At the ML-DFT (r2SCAN) level, Si₀.₅₇Ta₀.₃₁Mg₀.₁₂O₂.₀₃₅ glass (remark: a learned potential made the glass) shows an energy of formation of -2.93 eV per atom. At the ML-r²SCAN+D3 level, amorphous Ge16Sc8Se76 (remark: a learned potential made the glass) shows an energy of formation of -0.23 eV per atom.